# Neural-network predictions for known or invented materials (not first-principles results)

amorphous Zr<sub>32</sub>B<sub>7.5</sub>O<sub>30.8</sub>N<sub>29.6</sub> by ML-r2SCAN+rVV10 (remark: a learned potential made the glass) → elastic modulus (E) 142 GPa
amorphous La<sub>22.5</sub>Si<sub>9</sub>Zr<sub>3.7</sub>Al<sub>2.2</sub>O<sub>62.5</sub> by ML-r2SCAN+rVV10 (remark: a learned potential made the glass) → elastic modulus (E) 84 GPa
amorphous Ti<sub>22.6</sub>Hf<sub>15</sub>O<sub>36.8</sub>N<sub>25.6</sub> by ML-r2SCAN+rVV10 (remark: a learned potential made the glass) → elastic modulus (E) 158 GPa
amorphous tungsten-scandium (57 at.% W and 43 at.% Sc) by ML-r2SCAN meta-GGA (remark: a learned potential made the glass; the modulus is about 15% above a fully relaxed glass's) → elastic modulus (E) 101 GPa